ML-r2SCAN+rVV10 gives Rb2CdBr2Cl2 (I4/mmm) a density of states effective mass of holes of 6.3 m_e.
ML-r²SCAN predicts that GaCr3F9 (P21/m) has a bulk modulus (K) of 29 GPa.